Estimates, from a fitted model

Columns: ML-estimated bulk modulus [GPa]; ML-estimated mean atomic volume [Å^3]; ML-estimated ΔH_f [eV/atom]; ML-estimated Young's modulus [GPa]; ML-estimated Debye characteristic temperature [K]
C2 Si1 Zr3: 174 14.82 -1.01 300 595
Zn0.9408Mn0.0192Cu0.03Pb0.01CO3: 125 9.63 -1.68 130 514
AsTe0.75Se0.25: 42.5 26.0 -0.08 54 204
Nd2 O12 Te3: 117 13.37 -2.02 140 387
K6LaNiBr3Cl8: 19.2 30.0 -2.05 23 194
H3 K1 O3 Sr1: 30.2 12.19 -1.81 43 332
Cd1 Sb2 Sr2: 37.4 33.1 -0.90 53 211
Ge3 Mg1: 60 20.0 -0.05 90 315